Ba2LuPuO6 in C2 by ML-DFT (r2SCAN) => electron effective mass m* 28 m_0
ordered Cs2K2.5Na2.5Br3O2 in I4/mmm, Ag_i by an ML model of the study of a defect (r2SCAN, against HSE06's band edges, with one trapped carrier's self-interaction removed) (remark: further charges may be stable) => defect formation energy at mid-gap under the most favorable growth conditions 1.92 eV
NbRh contact on c-BN (001) by ML-r2SCAN with HSE06 band edges (remark: this method failed a lab check) => n-type Schottky barrier height 3.37 eV
amorphous aluminum scandium magnesium silicon oxide (Sc/(Al+Sc+Mg+Si) = 0.27, Mg/(Al+Sc+Mg+Si) = 0.12, Si/(Al+Sc+Mg+Si) = 0.05) by an ML model of a learned potential => mass density (ρ) 3.15 g/cm3
amorphous SiO2/HfO2 with a mixed-oxide dipole layer (75% Ba, 25% Ho) by ML-DFT (r2SCAN) (remark: a learned potential made the glass; this method failed a lab check; the HfO2 is largely crystalline) => threshold voltage shift ΔV_th -1.149 V
K2PtAs(110) surface in Cmcm by ML-DFT (r2SCAN) => surface energy per unit area 0.28 J/m2
In0.375Ga0.625As0.4375Sb0.5625/Al0.9375In0.0625As heterostructure grown on GaSb(001) by ML-HSE06 + SOC (remark: this method failed a lab check) => conduction band offset ΔE_c (positive if lower in In0.375Ga0.625As0.4375Sb0.5625) 0.41 eV
PbZn2SiN4(010) surface in Pmn2_1 by ML-RPBE => *OH adsorption energy ΔE from RPBE 0.91 eV
PbCuYGeTe4 in I-4 by ML-hybrid DFT (HSE06) => predicted E_g 1.02 eV
BeSe in Pnma by ML-r2SCAN+rVV10 (remark: without LO-TO splitting) => highest phonon wavenumber at q = 0 (without LO–TO splitting) 607 1/cm
SrSm2PtO5 in P4/mbm, 300 K by ML-DFT (r2SCAN) => lattice thermal conductivity κ_pure of isotopically pure material 2.73 W/(m K)
La2Ir2Ge3(112) surface in Cmcm by ML-RPBE => ΔE_O (RPBE) -0.92 eV